Learned estimates of DFT results for known or invented materials:

Calculations on the Zr3Co/a-HfO2 interface, interfacial oxygen 4.5 nm⁻² with ML-r²SCAN (remark: a learned potential made the glass; this method failed a lab check) yield an effective work function of 3.5 eV. With ML-r²SCAN, we obtain for the crystalline Nb3WC4/a-ZrO2 interface, interfacial oxygen 7 nm⁻² (remark: a learned potential made the glass; this method failed a lab check) an effective work function of 4.2 eV. With ML-r²SCAN, we obtain for the crystalline MnTaN2/a-HfO2 interface, interfacial oxygen 7 nm⁻² (remark: a learned potential made the glass; this method failed a lab check) an effective work function of 5.1 eV. Calculations on largely disordered CdHf on amorphous HfSiO4 with 2 O/nm² between them with ML-r²SCAN (remark: a learned potential made the glass; this method failed a lab check) yield an effective work function of 3.9 eV. With ML-r²SCAN, we obtain for the Hf3Mo/a-HfO2 interface, interfacial oxygen 7 nm⁻² (remark: a learned potential made the glass; this method failed a lab check) an effective work function of 3.5 eV. Calculations on AlCd on amorphous SiO2 with ML-r²SCAN (remark: a learned potential made the glass; this method failed a lab check) yield an effective work function of 3.9 eV. With ML-r²SCAN, we obtain for crystalline Ti3HfN4 on amorphous Al2O3 (remark: a learned potential made the glass; this method failed a lab check) an effective work function of 3.3 eV. With ML-r²SCAN, we obtain for crystalline W3ZrN4 on amorphous SiO2 (remark: a learned potential made the glass; this method failed a lab check) an effective work function of 4.6 eV. Calculations on PtGa on amorphous HfSiO4 with ML-r²SCAN (remark: a learned potential made the glass; this method failed a lab check) yield an effective work function of 4.5 eV. With ML-r²SCAN, we obtain for the Ni3Ir/a-SiO2 interface (remark: a learned potential made the glass; this method failed a lab check) an effective work function of 4.4 eV. Calculations on the crystalline Hf3YC4/a-ZrO2 interface with ML-r²SCAN (remark: a learned potential made the glass; this method failed a lab check) yield an effective work function of 3.6 eV. Calculations on the Sr3Tl/a-ZrO2 interface with ML-r²SCAN (remark: a learned potential made the glass; this method failed a lab check) yield an effective work function of 3.5 eV.